Surrogate-model predictions

ML-estimated r²SCAN+rVV10 gives P4/mmm NbRu(101) on Fm-3m LiI(100) (remark: this method failed a lab check: work of separation) a work of interfacial separation of 0.7 J m⁻².
ML-estimated r²SCAN+rVV10 gives Pm-3m PrCd(111) on P6422 TaSi2(10-11) a work of interfacial separation of 2.8 J m⁻².